Estimates for ideal, clean interfaces

PtSe2(0001) on a NbP(001) substrate by surrogate r²SCAN+rVV10 -> work of separation 2.36 J/m2
Cu(100) on a CuS(0001) substrate by surrogate r²SCAN+rVV10 -> work of separation 1.9 J/m2
Zn(0001) coating on Sr2TiO4(001) (K2NiF4 type) by surrogate r²SCAN+rVV10 (remark: this method failed a lab check: a work of adhesion's change between two substrates) -> work of separation 0.8 J/m2
HfMo2(110) on a TmAu(100) substrate by surrogate r²SCAN+rVV10 -> work of separation 3.68 J/m2
Ta(110) on In2O3(01−12) (corundum structure) by surrogate r²SCAN+rVV10 (remark: this method failed a lab check: a work of adhesion's change between two substrates) -> work of separation 3.67 J/m2
P-31m CdAs2O6(10-12) on Cmcm InBr(110) by surrogate r²SCAN+rVV10 -> work of separation 0.68 J/m2
NbGa3(112) on a PrHg(110) substrate by surrogate r²SCAN+rVV10 -> work of separation 2.17 J/m2
ScPt(110) on a SmRh(110) substrate by surrogate r²SCAN+rVV10 -> work of separation 2.54 J/m2
MgAu(100) on a ZnGa2Te4(100) substrate by surrogate r²SCAN+rVV10 (remark: this method failed a lab check: work of separation) -> work of separation 0.97 J/m2
TaRu(101) on a cubic HfO2(111) substrate by surrogate r²SCAN+rVV10 (remark: this method failed a lab check: work of separation) -> work of separation 2.17 J/m2
Pm-3n Nb3Sn(100) on Fm-3m Cu(100) by surrogate r²SCAN+rVV10 -> work of separation 3.15 J/m2
TaS3(10-1) on a MgBr2(0001) substrate by surrogate r²SCAN+rVV10 (remark: this method failed a lab check: work of separation) -> work of separation 0.16 J/m2
Sr(001) coating on NaCl(001) (rock salt type) by surrogate r²SCAN+rVV10 (remark: this method failed a lab check: a work of adhesion's change between two substrates) -> work of separation 0.2 J/m2
Pt2Si3(0001) on a SrZnO2(100) substrate by surrogate r²SCAN+rVV10 (remark: this method failed a lab check: work of separation) -> work of separation 1.74 J/m2
Fm-3m Co2MnSi(111) on P6/mmm VB2(10-11) by surrogate r²SCAN+rVV10 -> work of separation 3.96 J/m2
Mo3Ge(110) on a ThS2(011) substrate by surrogate r²SCAN+rVV10 (remark: this method failed a lab check: work of separation) -> work of separation 2.37 J/m2
Pnnm Zr2Se(100) on Fm-3m CoSi2(110) by surrogate r²SCAN+rVV10 -> work of separation 2.19 J/m2
Fm-3m AgBr(100) on P4/nmm LaOF(101) by surrogate r²SCAN+rVV10 -> work of separation 0.54 J/m2
Sb2S3(100) on a ScPdSb(110) substrate by surrogate r²SCAN+rVV10 -> work of separation 1 J/m2
cubic ZnS(100) on a Bi2OS2(001) substrate by surrogate r²SCAN+rVV10 -> work of separation 0.55 J/m2
ScPt(110) on a Pd3S(110) substrate by surrogate r²SCAN+rVV10 -> work of separation 3.23 J/m2
ZrTe2(0001) on a ScRh3(111) substrate by surrogate r²SCAN+rVV10 -> work of separation 1.53 J/m2
Ga(010) coating on PdSi(111) (MnP type) by surrogate r²SCAN+rVV10 (remark: this method has passed no lab check, and failed one on pairs that react) -> work of separation 2.01 J/m2
TlCl(110) on a KSmS2(10-14) substrate by surrogate r²SCAN+rVV10 -> work of separation 0.49 J/m2